Surrogate-model predictions

Crystal & Functional & Work of separation (WoS) [J/m2] \\
\hline
NbTe4(100) on SrTl(110) & estimated r2SCAN+rVV10 & 1.1 \\